ML-HSE06 + spin-orbit coupling predicts that the AlGaAs (Al fraction 0.625)/InP heterojunction, pseudomorphic on GaAs(001) (remark: this method failed a lab check) has an electron barrier from the first layer into the second of -0.50 eV.
ML-r2SCAN+rVV10 with HSE06 band edges predicts that Al on Te's site in TeO2 [C2/c] (remark: further charges may be stable) has a transition level above valence band (0/-1) of 0.83 eV.